formula	space group	system	functional	remark	result
Ta5Sb4/CdS (0001) stack	-	-	ML-r2SCAN meta-GGA	-	interface energy E_int 0.46 J m-2
MgZnS2	P-4m2	Al on Mg's site	ML-HSE06 hybrid DFT	further charges may be stable	(+1/0) level relative to the valence band maximum 3.79 eV